Surrogate-model predictions

ML-HSE06 gives a complex of Li at the In position and Sn at the In position in bixbyite In2O3 a binding energy of the complex for (Li_In–Sn_In)^{+1} formed from Li_In^{0} + Sn_In^{+1} (positive means attraction) of 0.28 eV.
estimated HSE06 predicts that a complex of Te at the O position and an interstitial Be atom in α-quartz SiO2 has a binding energy of the complex for Fermi level at the conduction band minimum (positive means attraction) of 0.93 eV.
surrogate HSE06 gives interstitial Ta diffusion in Cu2O (space group Pn-3m) (cuprite, q=+5) a migration barrier of 1.29 eV.
estimated HSE06 gives a complex of Li at the Al position and an interstitial vanadium atom in sapphire (Al2O3) (remark: shallow levels aren't counted) an ε(-1/-2) − Ev of 7.32 eV.
estimated HSE06 predicts that a complex of antisite C on the Si sublattice and an interstitial Fe atom in 4H-SiC (space group P6_3mc) has a binding energy of the complex for (C_Si–Fe_i)^{+2} formed from C_Si^{0} + Fe_i^{+2} (positive means attraction) of 1.75 eV.
estimated HSE06 predicts that a complex of Hf at the Zr position and an interstitial Na atom in monoclinic ZrO2 has a binding energy of the complex for Fermi level in the middle of the gap (positive means attraction) of 0.03 eV.
surrogate HSE06 predicts that a complex of an interstitial F atom and an interstitial Li atom in Ge-I has a binding energy of the complex for neutral pair from neutral constituents (positive means attraction) of 1.3 eV.
estimated HSE06 gives B migration by the interstitial mechanism in GaP (space group F-43m) (zinc-blende, charge +3) a migration barrier of 1.37 eV.
surrogate HSE06 predicts that a complex of N at the O position and an interstitial Cl atom in wurtzite ZnO has a binding energy of the complex for neutral pair from neutral constituents (positive means attraction) of 2.27 eV.
ML-predicted HSE06 predicts that a complex of antisite Zn on the Ga sublattice and an interstitial Na atom in InGaZnO4 (space group P2/m) (compositionally ordered alloy) has a binding energy of the complex for (Zn_Ga–Na_i)^{0} formed from Zn_Ga^{-1} + Na_i^{+1} (positive means attraction) of 0.56 eV.
ML-HSE06 predicts that Ag on C's site next to Mg on C's site in C (space group Fd-3m) has a binding energy of the complex for (Ag_C–Mg_C)^{-3} formed from Ag_C^{-1} + Mg_C^{-2} (positive means attraction) of 3.8 eV.
ML-estimated HSE06 gives a complex of Li at the Hf position and Si at the Hf position in monoclinic HfO2 (space group P2_1/c) (remark: shallow levels aren't counted) an ε(-3/-4) − Ev of 5.41 eV.